Rh2ZnSn in #225 | ML-r2SCAN meta-GGA | formation energy per atom: -0.50 eV per atom
Pt5Ge4 in #64 | ML-r2SCAN meta-GGA | room-temperature resistivity: 38.4 uOhm cm
SrZnF4 in #140, Sr_Zn–Zn_Sr double antisite, charge: 0 | ML-r2SCAN meta-GGA | energy required to interchange two atoms on nearby lattice sites: 1.53 eV
stack of two NbOBr2 monolayers | ML-r2SCAN+rVV10 (remark: this method failed a lab check) | interlayer separation energy: 0.226 J/m2
amorphous Al38Y24Se20Ta18 oxide | an ML model of a learned potential | mass density (ρ): 4.80 g/cm³
U3HfSb5 in #193 | ML-r2SCAN+rVV10 | Drude plasma frequency: 2.83 eV
Rb7Bi8SbSe17(10-13) surface in #194 | ML-r2SCAN+rVV10 | ionization energy: 4.43 eV
Rb5AmPb2F14 in C2, at 300 K | ML-r2SCAN meta-GGA | lattice thermal conductivity κ_pure of isotopically pure material: 0.52 W m-1 K-1
4H-SiC channel with an a-Pr0.7Zr0.3ON0.43 dielectric | ML-r2SCAN with hybrid band edges (remark: a learned potential made the glass; this method failed a lab check; 4f levels left out) | CBO (Pr0.7Zr0.3O1N0.43 relative to 4H-SiC): -0.19 eV
ordered Hg0.125Cd0.875Ag2Br4(10-1) surface in #12 | ML-r2SCAN meta-GGA | ionization energy: 6.10 eV
HgZn3Te4 in P-43m | ML-r2SCAN and r2SCAN+rVV10 | ε_s: 12.4
Mg2Pd5Cu(010) surface in #55 | ML-RPBE | ΔE_O (RPBE): 0.87 eV
Ru in Al at 700 K | ML-r2SCAN meta-GGA | ΔG_seg at grain boundaries: -0.48 eV
MgSe (magnesium selenide) in #225, (100) face, from the bulk band edges | ML-HSE06 hybrid DFT | ionization energy: 5.61 eV
monolayer antimonene on Pd(110) | ML-r2SCAN+rVV10 with HSE06 band edges (remark: this method failed a lab check) | n-type Schottky barrier: 1.03 eV
GeMo2WSe4S4 in P-6m2, W vacancy | ML-HSE06 hybrid DFT (remark: further charges may be stable) | charge-state transition level (0/1-) referenced to the VBM: 0.67 eV
C12H16Cl2O2 in P-1 | ML-r2SCAN+rVV10 | m_h*: 7.4 m_0
MoAl5 deposited on 6H-SiC(0001) | ML-r2SCAN with HSE06 band edges (remark: this method failed a lab check) | n-type Schottky barrier: 1.17 eV
Fe2Ni3As4 in #2 | ML-r2SCAN+rVV10 | estimated E_g: 0.00 eV
amorphous Bi-Ga-P (33 at.% Ga and 5 at.% P, balance Bi) | ML-r2SCAN with HSE06's shift (remark: a learned potential made the glass; this method failed a lab check) | estimated optical gap E_opt from Tauc extrapolation: 0.69 eV
NaAgAl2O4 in #10 | ML-r2SCAN meta-GGA | bulk modulus K: 159 GPa
InTi6N3(20-1) surface in #11 | ML-DFT (PBEsol) | work function Φ: 4.26 eV
amorphous Nb-B-P (23 at.% B and 4 at.% P, balance Nb) | ML-r2SCAN meta-GGA (remark: a learned potential made the glass) | mass density (ρ): 7.65 g/cm³
Ca2MnSbO6(101) surface in #12 | ML-r2SCAN meta-GGA | surface energy σ: 1.17 J/m2